- Al₃₁TlN₃₂ (110) (No. 215): ML-r2SCAN meta-GGA surface energy 2.43 J/m²
- Rh₃MnO₈ (010) (No. 65): ML-r2SCAN meta-GGA surface energy 1.16 J/m²